ML-HSE06 predicts that SrMoO4 (space group I41/a) has an estimated band gap of 5.29 eV.